Machine-learning estimates, not calculations

Calculations on a Ba₃SnO(100) [Pm3̄m]/Rh(100) [Fm3̄m] junction with surrogate r²SCAN+rVV10 yield a work of separation of 2.75 J m⁻².
With surrogate r²SCAN+rVV10, we obtain for Fm-3m NiO(100) on Pnma CaZrO3(010) a work of separation of 1.88 J m⁻².
Calculations on a NdCd(100) [Pm3̄m]/PtSi(011) [Pnma] junction with surrogate r²SCAN+rVV10 yield a work of separation of 3.18 J m⁻².
Calculations on a Co₂FeAl(110) [Fm3̄m]/InS(100) [Pnnm] junction with surrogate r²SCAN+rVV10 (remark: this method failed a lab check: work of separation) yield a work of separation of 1.76 J m⁻².
Calculations on a ZrGe(001) [Pnma]/RbHoO₂(101̄4) [R3̄m] junction with surrogate r²SCAN+rVV10 (remark: this method failed a lab check: work of separation) yield a work of separation of 1.34 J m⁻².
With surrogate r²SCAN+rVV10, we obtain for Fd-3m SrPd2(110) on Fm-3m Au(100) a work of separation of 2.48 J m⁻².
Calculations on I-4 Ni3P(110) on P21/c As2Se3(010) with surrogate r²SCAN+rVV10 (remark: this method failed a lab check: work of separation) yield a work of separation of 0.97 J m⁻².
Calculations on a Ni₃P(110) [I4̄]/Ge₂Sb₂Te₅(0001) [P3̄m1] junction with surrogate r²SCAN+rVV10 (remark: this method failed a lab check: work of separation) yield a work of separation of 0.99 J m⁻².
With surrogate r²SCAN+rVV10, we obtain for C2/m Hf2Te(001) on R-3m Bi2Se3(0001) (remark: this method failed a lab check: work of separation) a work of separation of 0.73 J m⁻².
With surrogate r²SCAN+rVV10, we obtain for TiAl(101) on Nb2O5(110) (B-type pentoxide structure) (remark: this method failed a lab check: a work of adhesion's change between two substrates) a work of separation of 2.18 J m⁻².
Calculations on Fd-3m C(111) on Pnma Ca2Ge(100) with surrogate r²SCAN+rVV10 yield a work of separation of 1.83 J m⁻².
With surrogate r²SCAN+rVV10, we obtain for Fm-3m Li3Sb(110) on F-43m BN(110) a work of separation of 0.88 J m⁻².
Calculations on an YP(100) [Fm3̄m]/Ar(110) [Fm3̄m] junction with surrogate r²SCAN+rVV10 (remark: this method failed a lab check: work of separation) yield a work of separation of 0.13 J m⁻².
With surrogate r²SCAN+rVV10, we obtain for a Fe₃Si(110) [Fm3̄m]/Ir₂Si(100) [Pnma] junction a work of separation of 4.24 J m⁻².
With surrogate r²SCAN+rVV10, we obtain for a PtAl(111) [P2₁3]/Ca₃GeO(011) [Imma] junction (remark: this method failed a lab check: work of separation) a work of separation of 2.86 J m⁻².
Calculations on a NbIr₃(111) [Pm3̄m]/SrMg₂Bi₂(0001) [P3̄m1] junction with surrogate r²SCAN+rVV10 (remark: this method failed a lab check: work of separation) yield a work of separation of 2.12 J m⁻².
With surrogate r²SCAN+rVV10, we obtain for a W(100) [Im3̄m]/ZnTe(110) [F4̄3m] junction (remark: this method failed a lab check: work of separation) a work of separation of 2.3 J m⁻².
With surrogate r²SCAN+rVV10, we obtain for a Ta(110) [Im3̄m]/Ba₃SnO(110) [Pm3̄m] junction a work of separation of 1.35 J m⁻².
With surrogate r²SCAN+rVV10, we obtain for Pnnm CrB4(100) on Fm-3m CaF2(111) (remark: this method failed a lab check: work of separation) a work of separation of 1.07 J m⁻².
With surrogate r²SCAN+rVV10, we obtain for a Na(110) [Im3̄m]/Zr₂InN(0001) [P6₃/mmc] junction a work of separation of 1.24 J m⁻².
With surrogate r²SCAN+rVV10, we obtain for a Pd₄S(100) [P4̄2₁c]/HfO₂(210) [Pca2₁] junction (remark: this method failed a lab check: work of separation) a work of separation of 1.57 J m⁻².
Calculations on a Nb₃Au(110) [Pm3̄n]/Na₂O(110) [Fm3̄m] junction with surrogate r²SCAN+rVV10 (remark: this method failed a lab check: work of separation) yield a work of separation of 2.16 J m⁻².
With surrogate r²SCAN+rVV10, we obtain for a VN(100) [Fm3̄m]/CdZnTe₂(100) [P4̄m2] [zincblende (110)] junction (remark: this method failed a lab check: work of separation) a work of separation of 0.47 J m⁻².
Calculations on a Mo₅Si₃(101) [I4/mcm]/Nb₄AlC₃(0001) [P6₃/mmc] junction with surrogate r²SCAN+rVV10 yield a work of separation of 4.51 J m⁻².
Calculations on a Ba₂Nb₅O₉(001) [P4/mmm]/AlInAs₂(001) [P4̄m2] [zincblende (100)] junction with surrogate r²SCAN+rVV10 (remark: this method failed a lab check: work of separation) yield a work of separation of 1.19 J m⁻².
Calculations on a Nb₂Se₉(001) [P1̄]/PdSe₂(001) [Pbca] junction with surrogate r²SCAN+rVV10 yield a work of separation of 0.24 J m⁻².
Calculations on a Ta(110) [Im3̄m]/CaCd₂P₂(101̄1) [P3̄m1] junction with surrogate r²SCAN+rVV10 (remark: this method failed a lab check: work of separation) yield a work of separation of 2.64 J m⁻².
With surrogate r²SCAN+rVV10, we obtain for a PdSi(101) [Pnma]/TaN(100) [Fm3̄m] junction a work of separation of 2.07 J m⁻².
Calculations on a ZrRh₃(111) [Pm3̄m]/Si(110) [Fd3̄m] junction with surrogate r²SCAN+rVV10 (remark: this method failed a lab check: work of separation) yield a work of separation of 4 J m⁻².
Calculations on C2/m CuAl(11-2) on P-4m2 InGaSb2(100) [zincblende (110)] with surrogate r²SCAN+rVV10 (remark: this method failed a lab check: work of separation) yield a work of separation of 1.35 J m⁻².
With surrogate r²SCAN+rVV10, we obtain for a RuO₂(101) [P4₂/mnm]/Bi(011̄2) [R3̄m] junction a work of separation of 0.92 J m⁻².
With surrogate r²SCAN+rVV10, we obtain for an Ir(001) coating on C-ended WC(0001) (remark: this method has passed no lab check, and failed one on pairs that react) a work of separation of 6.07 J m⁻².